Estimated by a model fitted to DFT

m-ZrO2, (Sc_{Zr} + Na_{i}) complex by ML-predicted hybrid DFT (HSE06) (remark: shallow levels aren't counted) → (+/0) charge transition level above the VBM 0.4 eV
HfZrO4 (Pc), C on O's site next to interstitial Na, an ordered alloy by ML-estimated hybrid DFT (HSE06) (remark: shallow levels aren't counted) → (+/-) charge transition level above the VBM 2.91 eV
BN (F-43m), Lu on B's site next to interstitial Ni by ML-predicted hybrid DFT (HSE06) (remark: shallow levels aren't counted) → (+/0) charge transition level above the VBM 3.16 eV
anatase TiO2 (I41/amd), La on Ti's site next to Sc on Ti's site by estimated hybrid DFT (HSE06) (remark: shallow levels aren't counted) → (+/0) charge transition level above the VBM 0.84 eV
α-quartz SiO2 (P3_221, #154), (Mg_{Si} + Sr_{Si}) complex by ML-predicted hybrid DFT (HSE06) (remark: shallow levels aren't counted) → (2-/4-) charge transition level above the VBM 5.06 eV
alpha-quartz GeO2, (B_{Ge} + Hf_{Ge}) complex by ML-hybrid DFT (HSE06) (remark: shallow levels aren't counted) → (0/-) charge transition level above the VBM 1.82 eV
4H-SiC (P63mc), As on Si's site next to Bi on Si's site by estimated hybrid DFT (HSE06) (remark: shallow levels aren't counted) → (2+/0) charge transition level above the VBM 1.99 eV
wurtzite ZnO, (Cd_{Zn} + Mn_{i}) complex by ML-estimated hybrid DFT (HSE06) (remark: shallow levels aren't counted) → (3+/2+) charge transition level above the VBM 0.54 eV
diamond cubic Si, (As_{Si} + Ru_{Si}) complex by ML-estimated hybrid DFT (HSE06) (remark: shallow levels aren't counted) → (+/0) charge transition level above the VBM 0.73 eV
zinc-blende InP (F-43m, #216), (Fe_{In} + Se_{P}) complex by ML-predicted hybrid DFT (HSE06) (remark: shallow levels aren't counted) → (+/0) charge transition level above the VBM 0.24 eV
o-HfO2 (Pca2_1, #29), (Sn_{Hf} + Be_{i}) complex by ML-predicted hybrid DFT (HSE06) (remark: shallow levels aren't counted) → (0/2-) charge transition level above the VBM 4.76 eV
α-Al2O3 (R-3c), Ca on Al's site next to Sn on Al's site by ML-hybrid DFT (HSE06) (remark: shallow levels aren't counted) → (2+/+) charge transition level above the VBM 0.32 eV
HfSiO4 (I4_1/amd, #141), (P_{Si} + Re_{Si}) complex by ML-hybrid DFT (HSE06) (remark: shallow levels aren't counted) → (0/-) charge transition level above the VBM 5.52 eV
C (Fd-3m, #227), (Nb_{C} + C_{i}) complex by ML-hybrid DFT (HSE06) (remark: shallow levels aren't counted) → (0/-) charge transition level above the VBM 3.28 eV
beta-Si3N4 (P6_3/m, #176), (Ti_{Si} + Mn_{i}) complex by surrogate hybrid DFT (HSE06) (remark: shallow levels aren't counted) → (-/2-) charge transition level above the VBM 5.25 eV
CaF2 (Fm-3m, #225), (B_{Ca} + Na_{Ca}) complex by ML-estimated hybrid DFT (HSE06) (remark: shallow levels aren't counted) → (0/2-) charge transition level above the VBM 7.95 eV
C-type Sc2O3, (La_{Sc} + Zr_{Sc}) complex by surrogate hybrid DFT (HSE06) (remark: shallow levels aren't counted) → (2+/+) charge transition level above the VBM 0.23 eV
tetragonal SrTiO3 (I4/mcm, #140), (Ni_{Sr} + v_{Ti}) complex by ML-hybrid DFT (HSE06) (remark: shallow levels aren't counted) → (0/4-) charge transition level above the VBM 1.24 eV
2H-WS2, (Al_{W} + In_{W}) complex by ML-predicted hybrid DFT (HSE06) (remark: shallow levels aren't counted) → (-/2-) charge transition level above the VBM 0.28 eV
rhombohedral LaAlO3, (Ba_{Al} + Fe_{Al}) complex by ML-hybrid DFT (HSE06) (remark: shallow levels aren't counted) → (0/-) charge transition level above the VBM 1.46 eV
wurtzite GaN (P6_3mc, #186), (Fe_{Ga} + Mn_{Ga}) complex by ML-hybrid DFT (HSE06) (remark: shallow levels aren't counted) → (+/0) charge transition level above the VBM 0.92 eV
CuAu-I ordered In0.5Ga0.5As, (C_{As} + Fe_{Ga}) complex, ordered arrangement of the alloy atoms by ML-hybrid DFT (HSE06) (remark: shallow levels aren't counted) → (0/-) charge transition level above the VBM 0.05 eV
cubic ZnS, (F_{S} + v_{Zn}) complex by surrogate hybrid DFT (HSE06) (remark: shallow levels aren't counted) → (+/-) charge transition level above the VBM 0.58 eV
InGaZnO4 (P2/m, #10), (Be_{Ga} + Re_{Ga}) complex, ordered arrangement of the alloy atoms by ML-estimated hybrid DFT (HSE06) (remark: shallow levels aren't counted) → (+/0) charge transition level above the VBM 2.64 eV